Estimates from a network trained on simulations for known or invented materials (not simulated directly):

[ML-r²SCAN+rVV10] triclinic Sr4Ga2Te2S5 (No. 2) (remark: without LO-TO splitting): highest-frequency Γ mode without LO–TO splitting = 370 cm-1
[ML-r2SCAN meta-GGA] Ni3Sb on top of amorphous HfO2 (remark: a learned potential made the glass): unrelaxed W_ad = 0.59 J/m^2
[ML-HSE06 on a learned potential's paths] Ba2SrMoO6 (Fm-3m), O migration by the vacancy mechanism, charge: -2, path: the easiest: migration barrier = 0.61 eV
[ML-r2SCAN meta-GGA] TbYb3Ga6RhPb (P3m1) (remark: 4f levels left out): predicted band gap = 0.00 eV